Machine-learning estimates, not calculations

With estimated HSE06, we obtain for interstitial Be next to interstitial H in monoclinic ZrO2 in P21/c (remark: shallow levels aren't counted) a position of the +1/-1 level above the VBM of 4.71 eV.
With estimated HSE06, we obtain for an Al vacancy beside a C atom occupying an O site in α-Al2O3 (remark: shallow levels aren't counted) a ε(-4/-5) referenced to the valence band edge of 5.64 eV.